Estimates, from a fitted model

# ML-estimated formation enthalpy per atom [eV/atom]; ML-estimated average volume per atom [Å³]
NpGa2, -0.46, 21
ThGe2O6, -2.71, 13.1
PuLiK2Br6, -1.97, 32
Au5Th, -0.41, 19.6
U1.68Ti1.32O6, -3.55, 12.5
PuCr2, 0.02, 16.4
U2Si3, -0.44, 18.8
ThP2S7 (space group #33), -0.92, 25
InU, -0.17, 25
Th2MnP6, -0.97, 18.6
Fe10UNd, -0.03, 14.4
Pb3Pa2I6Br10, -1.11, 38
NpSiCl, -1.30, 22
ThNi3, -0.40, 15.5
UNa4S5, -1.47, 23